# ML estimates (not calculations)

Within ML-r²SCAN+rVV10, calcium bismuth indium telluride (Ca2BiInTe4) in No. 10 (at T = 300 K) is found to have a wavenumber below which vibrational modes carry 90% of the heat current of 88 1/cm. Y3SbO3 in No. 12 (at T = 300 K) was studied in ML-r2SCAN meta-GGA, where its wavenumber below which vibrational modes carry 90% of the heat current equals 185 1/cm. Within ML-r2SCAN meta-GGA, SrGeSe2 in No. 6 (at T = 300 K) is found to have a wavenumber below which vibrational modes carry 90% of the heat current of 113 1/cm. AlCo7Se8O32F8 in No. 2 (at T = 300 K) was studied in ML-r²SCAN+U, where its wavenumber below which vibrational modes carry 90% of the heat current equals 168 1/cm. Within ML-r2SCAN meta-GGA, ThWO4(IrO3) in No. 14 (at T = 300 K) is found to have a wavenumber below which vibrational modes carry 90% of the heat current of 203 1/cm. Within ML-r²SCAN+rVV10, Na8GeSb4 in No. 227 (at T = 300 K) is found to have a wavenumber below which vibrational modes carry 90% of the heat current of 74.7 1/cm. strontium manganese oxide (Sr4MnO6) in No. 167 (at T = 300 K) was studied in ML-r2SCAN meta-GGA, where its wavenumber below which vibrational modes carry 90% of the heat current equals 195 1/cm. Within ML-r2SCAN meta-GGA, calcium magnesium oxide (Ca2MgO3) in No. 87 (at T = 300 K) is found to have a wavenumber below which vibrational modes carry 90% of the heat current of 276 1/cm. ordered Mg0.25Zn0.75GeO3 in No. 148 (at T = 300 K) was studied in ML-r2SCAN meta-GGA, where its wavenumber below which vibrational modes carry 90% of the heat current equals 185 1/cm. Within ML-r²SCAN+rVV10, Rb2MgZn2Se4 in C2/m (at 300 K) is found to have a wavenumber below which vibrational modes carry 90% of the heat current of 126 1/cm. Within ML-r²SCAN+U+rVV10, chromium(II) iodide in No. 12 (at T = 300 K) is found to have a wavenumber below which vibrational modes carry 90% of the heat current of 78 1/cm. Na3LiTeO5 in No. 2 (at T = 300 K) was studied in ML-r2SCAN meta-GGA, where its wavenumber below which vibrational modes carry 90% of the heat current equals 205 1/cm. Li3InN2 in Ia-3 (at 300 K) was studied in ML-r2SCAN meta-GGA, where its wavenumber below which vibrational modes carry 90% of the heat current equals 144 1/cm. Within ML-r2SCAN meta-GGA, calcium beryllium nitride (Ca2BeN2) in No. 14 (at T = 300 K) is found to have a wavenumber below which vibrational modes carry 90% of the heat current of 200 1/cm. Within ML-r2SCAN meta-GGA, ordered Sr2Si0.6Sn0.4O4 in No. 4 (at T = 300 K) is found to have a wavenumber below which vibrational modes carry 90% of the heat current of 304 1/cm. Within ML-r2SCAN meta-GGA, Ag2BeSnS4 in P-42m (at 300 K) is found to have a wavenumber below which vibrational modes carry 90% of the heat current of 158 1/cm. PrLa2O4I in No. 123 (at T = 300 K) was studied in ML-r2SCAN meta-GGA, where its wavenumber below which vibrational modes carry 90% of the heat current equals 323 1/cm. Within ML-r2SCAN meta-GGA, LaTiSbO6 in P-31c (at 300 K) is found to have a wavenumber below which vibrational modes carry 90% of the heat current of 214 1/cm. Within ML-r2SCAN meta-GGA, Ruddlesden–Popper KLaTiO4 (at T = 300 K) is found to have a wavenumber below which vibrational modes carry 90% of the heat current of 360 1/cm. Within ML-r2SCAN meta-GGA, Sr3CdPdO6 in R-3c (at 300 K) is found to have a wavenumber below which vibrational modes carry 90% of the heat current of 170 1/cm. Within ML-r²SCAN+rVV10, CaGaAlO3Se in P1 (at 300 K) is found to have a wavenumber below which vibrational modes carry 90% of the heat current of 203 1/cm. Within ML-r²SCAN+rVV10, BaCaTe2 in P4/mmm (at 300 K) is found to have a wavenumber below which vibrational modes carry 90% of the heat current of 90 1/cm. calcium orthovanadate in No. 166 (at T = 300 K) was studied in ML-r2SCAN meta-GGA, where its wavenumber below which vibrational modes carry 90% of the heat current equals 405 1/cm. Mg3(P2O7)2 in No. 14 (at T = 300 K) was studied in ML-r2SCAN meta-GGA, where its wavenumber below which vibrational modes carry 90% of the heat current equals 183 1/cm.